Surrogate-model predictions

Compound	Case	Method	Association energy (> 0 is attractive) for Fermi level at the valence band maximum [eV]
gallium arsenide	Cl(i)-Li(Ga)	ML-HSE06	1.25